{"compound": "Ti0.37Si0.31Y0.32O1.84 glass", "method": "ML-r²SCAN+rVV10", "remark": "a learned potential made the glass", "elastic modulus (E) [GPa]": 101}